Estimates, from a fitted model

For each compound: ML-estimated linear thermal expansivity [10⁻⁶/K]; ML-estimated indentation hardness [GPa]; ML-estimated enthalpy of formation [eV/atom]
Rh2SeO6 is 7.6 10.8 -0.9
Te0.06PtSe0.94 is 9.4 2.70 -0.31
Ca2InGe2 is 17.6 3.48 -0.58
Hg2Ru2S7 is 10.9 3.64 -0.38
Mg2NiN2 is 14.0 7.3 -0.65
SnMo0.6W1.4O8 is -1.9 4.79 -2.0
Y2SiSe3 is 11.8 3.67 -1.7
Ni0.3Mn0.7Bi2O4 is 10.7 3.40 -1.4